Estimates, from a fitted model

For each compound: ML-estimated band gap [eV]; ML-estimated Debye temperature [kelvin]
K₂PH₅O₆ is 6.50, 346
GaBiS₃O₉ is 3.99, 302
GdPrSe₃ is 1.49, 228
Dy₄Pb(SeO)₄ is 1.31, 241
Cs₂CaSe₂(H₂O)₂ is 3.58, 172
InSbSe₄Tl₂ is 1.27, 145
K₂Mo₂S₂O₁₁ is 3.44, 272
Bi₁₃S₁₇Br₀.₉H₂.₁ is 1.12, 175